Estimates for ideal, clean interfaces

crystal, method, interface separation energy [J m⁻²]
AlP(111)A (F-43m) with a CaMg2Sb2(0001) (P-3m1) overlayer, estimated r2SCAN+rVV10, 1.17
La2O2S(0001) (P-3m1) with an InSe(0001) (R3m) overlayer, estimated r2SCAN+rVV10, 0.4